Within ML-DFT-HSE06, Lu15YO16Se8 (Cm, monoclinic) is found to have a predicted band gap of 3.11 eV. YAg5Se4 (Immm) (at 300 K) was studied in ML-r2SCAN+rVV10, where its isotopically pure lattice thermal conductivity equals 0.42 W/(m K). the LiRuAl2(110) surface (Fm-3m, cubic) was studied in ML-RPBE, where its adsorption energy of H by RPBE equals -0.41 eV. In5Cu2 (C2/c, monoclinic) was studied in ML-DFT-r2SCAN, where its plasma frequency equals 6.14 eV. the CuAu(101)/Ca-terminated CaZrO3(010) interface was studied in ML-r2SCAN+rVV10 with HSE06 band edges, where its electron barrier equals 2.45 eV. Within ML-DFT-r2SCAN, La4Ce2CuMo3N13 (P1) is found to have a static dielectric constant of 33.1. The hydrogen interstitial in ordered ZnSnSb0.5P1.5 (C2, monoclinic) was studied in an ML model of the study of a defect (r2SCAN+rVV10, against HSE06's band edges) (remark: further charges may be stable), where its defect's formation energy in mid-gap, under the growth that favours it equals 1.51 eV. YRh/GaAs(110) was studied in ML-DFT-r2SCAN, where its interface energy equals -0.30 J/m². As in Al at 900 K was studied in ML-DFT-r2SCAN, where its free energy of segregation to grain boundaries equals -0.46 eV. C6H11N7O4 (P-1) was studied in ML-DFT-HSE06, where its predicted band gap equals 4.00 eV. Within ML-DFT-r2SCAN, Ba17V7Re7O46 (P2_1/c, monoclinic) (remark: without LO-TO splitting) is found to have a highest zone-center phonon of 830 cm-1. Within ML-r2SCAN with hybrid band edges, the interface between amorphous Al0.8In0.2O1.5 and monolayer WS2 (remark: a learned potential made the glass; this method failed a lab check) is found to have an electron barrier of 0.58 eV.